Estimated by a model fitted to DFT

## F-43m ScNiBi(110) on Pnnm RuSb2(010)
ML-predicted r²SCAN+rVV10 results
work of separation per unit area: 1.8 J m⁻²

## BN (0001) [P6_3/mmc] on top of MgAl2C2 (0001) [P-3m1]
ML-predicted r²SCAN+rVV10 results
work of separation per unit area: 0.3 J m⁻²

## LaRh2 (100) [Fd-3m] on top of TaRu (110) [P4/mmm]
ML-predicted r²SCAN+rVV10 results
work of separation per unit area: 4.2 J m⁻²

## Co2MnGe (110) [Fm-3m] on top of Th (110) [Fm-3m]
ML-predicted r²SCAN+rVV10 results
work of separation per unit area: 3.2 J m⁻²

## Ti3O (0001) [P-31c] on top of Ag (111) [Fm-3m]
ML-predicted r²SCAN+rVV10 results
work of separation per unit area: 3.5 J m⁻²

## Pm-3m HoHg(110) on P4/mmm TiAl(101)
ML-predicted r²SCAN+rVV10 results
work of separation per unit area: 2.5 J m⁻²

## Hf2Te (001) [C2/m] on top of SrHg (110) [Pm-3m]
ML-predicted r²SCAN+rVV10 results
work of separation per unit area: 1.1 J m⁻²

## P42/mnm IrO2(110) on P-3m1 SrMg2N2(10-11)
ML-predicted r²SCAN+rVV10 results
remark: this method failed a lab check: work of separation
work of separation per unit area: 1.8 J m⁻²